| Crystal | Method | Remark | Valence-band offset (first layer minus the second layer) [eV] |
|---|---|---|---|
| interface of Ge₀.₂₈₁₂₅Si₀.₇₁₈₇₅ with Ge₀.₈₇₅Si₀.₁₂₅, coherently strained to (001)-oriented Si₀.₅Ge₀.₅ | ML-HSE06 + spin-orbit coupling | this method failed a lab check | -0.53 |
| interface of AlP with ZnS₀.₂₅Se₀.₄₃₇₅Te₀.₃₁₂₅, coherently strained to (110)-oriented GaAs₀.₈₁₂₅P₀.₁₈₇₅ | ML-HSE06 + spin-orbit coupling | this method failed a lab check | -0.41 |
| interface of InP₀.₁₈₇₅As₀.₈₁₂₅ with AlSb₀.₂₅As₀.₇₅, coherently strained to (001)-oriented InP | ML-HSE06 + spin-orbit coupling | this method failed a lab check | 0.20 |
| interface of Ga₀.₆₂₅In₀.₃₇₅Sb with Mg₀.₆₂₅Zn₀.₃₇₅Se, coherently strained to (001)-oriented AlAs₀.₃₇₅Sb₀.₆₂₅ | ML-HSE06 + spin-orbit coupling | this method failed a lab check | 2.21 |
| interface of GaSb₀.₉₃₇₅As₀.₀₆₂₅ with Al₀.₁₈₇₅Ga₀.₈₁₂₅As₀.₂₅Sb₀.₇₅, coherently strained to (001)-oriented AlAs₀.₈₇₅Sb₀.₁₂₅ | ML-HSE06 + spin-orbit coupling | this method failed a lab check | 0.26 |
| GaAs0.625P0.375/In0.0625Al0.9375P on GaAs(001) | ML-HSE06 + spin-orbit coupling | this method failed a lab check | 0.77 |
| interface of In₀.₅Al₀.₂₅Ga₀.₂₅As with In₀.₅Al₀.₅As₀.₅₆₂₅P₀.₄₃₇₅, coherently strained to (001)-oriented InP | ML-HSE06 + spin-orbit coupling | this method failed a lab check | 0.25 |
| interface of Hg₀.₅₆₂₅Cd₀.₄₃₇₅S₀.₇₅Se₀.₂₅ with InP, coherently strained to (001)-oriented ZnTe | ML-HSE06 + spin-orbit coupling | this method failed a lab check | -0.29 |
| interface of In₀.₅₆₂₅Al₀.₁₂₅Ga₀.₃₁₂₅As with In₀.₁₈₇₅Al₀.₈₁₂₅As₀.₈₇₅Sb₀.₁₂₅, coherently strained to (110)-oriented InP | ML-HSE06 + spin-orbit coupling | this method failed a lab check | 0.15 |
| interface of InAs with In₀.₉₃₇₅Al₀.₀₆₂₅As₀.₄₃₇₅P₀.₅₆₂₅, coherently strained to (001)-oriented In₀.₁₈₇₅Al₀.₈₁₂₅Sb | ML-HSE06 + spin-orbit coupling | this method failed a lab check | 0.10 |
| interface of Hg₀.₀₆₂₅Zn₀.₉₃₇₅S₀.₄₃₇₅Se₀.₅₆₂₅ with Ge, coherently strained to (001)-oriented GaP | ML-HSE06 + spin-orbit coupling | this method failed a lab check | -1.70 |
| GaAs0.125P0.875/Si0.1875Ge0.8125 on GaAs(110) | ML-HSE06 + spin-orbit coupling | this method failed a lab check | -0.72 |
| interface of Ge₀.₉₀₆₂₅Si₀.₀₉₃₇₅ with Ge₀.₈₄₃₇₅Si₀.₁₅₆₂₅, coherently strained to (001)-oriented GaP | ML-HSE06 + spin-orbit coupling | this method failed a lab check | 0.06 |
| interface of In₀.₆₈₇₅Al₀.₀₆₂₅Ga₀.₂₅As with In₀.₆₈₇₅Al₀.₁₂₅Ga₀.₁₈₇₅As₀.₅P₀.₅, coherently strained to (001)-oriented InP | ML-HSE06 + spin-orbit coupling | this method failed a lab check | 0.26 |
| interface of Cd₀.₈₁₂₅Zn₀.₁₈₇₅Se with CdS₀.₅Se₀.₅, coherently strained to (001)-oriented Zn₀.₁₂₅Cd₀.₈₇₅Se | ML-HSE06 + spin-orbit coupling | this method failed a lab check | 0.20 |
| AlAs0.875P0.125/In0.375Al0.625P on GaAs(001) | ML-HSE06 + spin-orbit coupling | this method failed a lab check | 0.20 |
| interface of InP₀.₅₆₂₅As₀.₄₃₇₅ with In₀.₅Al₀.₁₈₇₅Ga₀.₃₁₂₅As, coherently strained to (001)-oriented InP | ML-HSE06 + spin-orbit coupling | this method failed a lab check | -0.07 |
| GaAs0.6875P0.3125/In0.0625Al0.0625Ga0.875As on GaAs(001) | ML-HSE06 + spin-orbit coupling | this method failed a lab check | -0.08 |
| interface of GaSb₀.₃₁₂₅As₀.₆₈₇₅ with In₀.₆₈₇₅Ga₀.₃₁₂₅As₀.₀₆₂₅P₀.₉₃₇₅, coherently strained to (110)-oriented In₀.₃₁₂₅Al₀.₆₈₇₅P | ML-HSE06 + spin-orbit coupling | this method failed a lab check | 0.80 |
| interface of Cd₀.₈₁₂₅Zn₀.₁₈₇₅Se with Ga₀.₉₃₇₅In₀.₀₆₂₅Sb, coherently strained to (001)-oriented Zn₀.₁₂₅Cd₀.₈₇₅Se | ML-HSE06 + spin-orbit coupling | this method failed a lab check | -1.50 |
| interface of In₀.₀₆₂₅Al₀.₁₈₇₅Ga₀.₇₅As with GaAs, coherently strained to (001)-oriented GaAs | ML-HSE06 + spin-orbit coupling | this method failed a lab check | -0.08 |
| GaAs0.9375P0.0625/Al0.0625Ga0.9375As on GaAs(110) | ML-HSE06 + spin-orbit coupling | this method failed a lab check | 0.01 |
| interface of Al₀.₂₅In₀.₇₅As with In₀.₁₂₅Al₀.₈₇₅As₀.₄₃₇₅Sb₀.₅₆₂₅, coherently strained to (001)-oriented GaAs | ML-HSE06 + spin-orbit coupling | this method failed a lab check | -0.29 |
| interface of AlSb₀.₁₈₇₅As₀.₈₁₂₅ with Al₀.₄₃₇₅In₀.₅₆₂₅As, coherently strained to (110)-oriented InP | ML-HSE06 + spin-orbit coupling | this method failed a lab check | 0.02 |
| interface of CdSe with Zn₀.₅Mg₀.₅Se₀.₅Te₀.₅, coherently strained to (001)-oriented InP | ML-HSE06 + spin-orbit coupling | this method failed a lab check | -0.21 |
| interface of Si₀.₀₆₂₅Ge₀.₉₀₆₂₅Sn₀.₀₃₁₂₅ with Sn₀.₀₆₂₅Ge₀.₉₃₇₅, coherently strained to (001)-oriented Si₀.₉₆Ge₀.₀₄ | ML-HSE06 + spin-orbit coupling | this method failed a lab check | -0.14 |
| interface of In₀.₁₈₇₅Al₀.₆₂₅Ga₀.₁₈₇₅As with InP₀.₇₅As₀.₂₅, coherently strained to (001)-oriented GaAs | ML-HSE06 + spin-orbit coupling | this method failed a lab check | -0.15 |
| interface of GaSb₀.₉₃₇₅As₀.₀₆₂₅ with In₀.₁₈₇₅Al₀.₃₁₂₅Ga₀.₅As₀.₃₇₅Sb₀.₆₂₅, coherently strained to (001)-oriented InP | ML-HSE06 + spin-orbit coupling | this method failed a lab check | 0.35 |
| interface of Ge₀.₅₃₁₂₅Si₀.₄₆₈₇₅ with Ge₀.₂₅Si₀.₇₅, coherently strained to (001)-oriented Si₀.₈₁₂₅Ge₀.₁₈₇₅ | ML-HSE06 + spin-orbit coupling | this method failed a lab check | 0.30 |
| interface of ZnTe₀.₃₁₂₅Se₀.₆₈₇₅ with ZnTe₀.₅₆₂₅S₀.₄₃₇₅, coherently strained to (110)-oriented In₀.₆₂₅Ga₀.₃₇₅P | ML-HSE06 + spin-orbit coupling | this method failed a lab check | -0.04 |
| interface of Ge with Ge₀.₆₂₅Si₀.₃₇₅, coherently strained to (001)-oriented Si₀.₇₅Ge₀.₂₅ | ML-HSE06 + spin-orbit coupling | this method failed a lab check | 0.40 |
| interface of Ga₀.₆₈₇₅In₀.₃₁₂₅As with InP₀.₆₂₅As₀.₃₇₅, coherently strained to (001)-oriented InP | ML-HSE06 + spin-orbit coupling | this method failed a lab check | 0.27 |